Machine-learning estimates, not calculations

- cassiterite (stannic oxide), Ca-on-Sn substitution paired with Be at an interstitial site: estimated hybrid DFT (HSE06) (remark: shallow levels aren't counted) ε(2+/+) − Ev 0 eV
- cubic yttrium(III) oxide, Mn at an interstitial site paired with N at an interstitial site: ML-estimated hybrid DFT (HSE06) (remark: shallow levels aren't counted) ε(4+/3+) − Ev 1.05 eV
- 4H-silicon carbide, Sc-on-C substitution paired with N at an interstitial site: ML-hybrid DFT (HSE06) (remark: shallow levels aren't counted) ε(-/2-) − Ev 2.71 eV
- A-lanthanum(III) oxide, C-on-O substitution paired with a vacancy on the La sublattice: ML-hybrid DFT (HSE06) (remark: shallow levels aren't counted) ε(5+/3+) − Ev 0.96 eV